Estimates for ideal, clean interfaces

Compound, Functional, Interface separation energy [J m⁻²]
V6Si5(010)/Nb5B6(010) stack, surrogate r²SCAN+rVV10, 4.2